Properties predicted by machine learning for possibly hypothetical materials (not calculations).

- Sr3CaTa2O9 (P-3m1, no. 164): ML-r²SCAN+U and HSE06 birefringence 0.023
- Y9Co4Si6Ni8 (Cmm2): ML-DFT (r2SCAN) width of hyperbolic range 0.000 eV
- GeTa2Se6 (R3, no. 146): ML-r²SCAN+rVV10 estimated gap slope with log volume 1.92 eV
- LaMn2Zn10 (Cmcm, no. 63): ML-DFT (r2SCAN) log moment slope with log volume 0.64
- Mn5Ru6Si (Immm, no. 71): ML-DFT (r2SCAN) interband ε2 (2 eV) 28.9
- Zr4PtB6 (Cmmm, no. 65): ML-DFT (r2SCAN) longitudinal sound speed 7.39 km/s
- MnTa3S6 (Cmc21): ML-r²SCAN+rVV10 permittivity at 633 nm (ε2) 5.7
- PuAg7 (Immm): ML-DFT (r2SCAN) size of the spin polarisation at Fermi level 0.0 %